## GaY3Br3 (space group Pm-3m)
ML-r2SCAN+rVV10 results
Debye temperature: 278 K